# Machine-learning estimates (not simulated directly)

[ML-r2SCAN, quasi-harmonic to first order] trigonal Ge4Sb2C3 (#143): average linear CTE at 300 K (r2SCAN) = 6.7 ppm/°C
[ML-r²SCAN] amorphous SiO2/HfO2 with a dipole layer of Pb oxide (remark: a learned potential made the glass; this method failed a lab check; the HfO2 is largely crystalline): Vth change = -0.914 V